Compound & Symmetry & Theory & Cohesive energy of the solid [eV/atom] \\
\hline
ScCu3Mo6As2S6 & R-3 & ML-r2SCAN & 4.74 \\
Fe$_{2}$Ca$_{2}$GeP & Cmc2$_{1}$ & ML-r2SCAN & 4.04 \\
Be$_{3}$Te$_{2}$I$_{2}$ & C2 & ML-r2SCAN+rVV10 & 3.25 \\
Pt$_{6}$Cu$_{2}$InCrS$_{10}$ & P3m1 & ML-r2SCAN+rVV10 & 4.61 \\
In$_{2}$CuRh$_{3}$ & P4/mmm & ML-r2SCAN & 4.49 \\
Pd$_{6}$Ir$_{12}$In$_{12}$Mn$_{2}$Ca$_{9}$ & C222 & ML-r2SCAN & 4.53 \\
Sr6GdAg8ClO9 & I-43m & ML-r2SCAN & 4.31 \\
Mo$_{3}$Fr$_{4}$P$_{12}$S$_{6}$O$_{6}$ & P2$_{1}$/c & ML-r2SCAN+rVV10 & 4.34 \\
C$_{12}$H$_{11}$CuIN$_{3}$S$_{2}$ & P-1 & ML-r2SCAN+rVV10 & 4.81 \\
TlNiAgS$_{3}$ & P2$_{1}$/m & ML-r2SCAN & 3.32 \\
Tl2Ga7Sc & P63mc & ML-r2SCAN+rVV10 & 3.09 \\
NbZrSe & P4/nmm & ML-r2SCAN & 5.87 \\
La3YSb2 & Ibam & ML-r2SCAN+rVV10 & 4.81 \\
Al$_{2}$PdHf & P4/mmm & ML-r2SCAN & 5.13 \\
MoTaTi$_{4}$ & C2/m & ML-r2SCAN & 5.42 \\
ordered ZrSn$_{0.5}$Si$_{0.5}$ & P2$_{1}$/m & ML-r2SCAN & 5.51 \\
Be$_{4}$Ru & I4/mmm & ML-r2SCAN & 4.52 \\
Ir$_{4}$Mn$_{3}$V & R-3m & ML-r2SCAN & 5.89 \\
GeS2 & I4/mcm & ML-r2SCAN+rVV10 & 3.66 \\
LaMgCu & P-62m & ML-r2SCAN & 3.34 \\
Cu$_{4}$OBr$_{6}$ & P2$_{1}$2$_{1}$2$_{1}$ & ML-r2SCAN & 2.83 \\
MoTiMgO$_{6}$ & Cmcm & ML-r2SCAN & 5.91 \\
Hf$_{3}$Be$_{12}$Co$_{9}$SiNi$_{6}$ & Pm & ML-r2SCAN & 4.86 \\
Li$_{2}$BaCrC$_{2}$H$_{2}$ & Cmcm & ML-r2SCAN & 3.74 \\
Y$_{8}$CCu$_{2}$ & C2/m & ML-r2SCAN & 4.54 \\
La13InFe6RhAu4 & Immm & ML-r2SCAN & 4.30 \\
Nb4AuAl & P4/mcc & ML-r2SCAN & 5.65 \\
Pd$_{2}$LiSb & Fm-3m & ML-r2SCAN+rVV10 & 3.93 \\
NbBe$_{2}$N$_{3}$ & P-42$_{1}$m & ML-r2SCAN & 5.86 \\
Ir$_{2}$NiCa & Pmm2 & ML-r2SCAN & 5.57 \\
C$_{6}$H$_{8}$Cl$_{2}$N$_{2}$Pd & P2/c & ML-r2SCAN+rVV10 & 4.45 \\
La$_{4}$RaBa$_{3}$H$_{20}$ & Fmm2 & ML-r2SCAN & 3.08 \\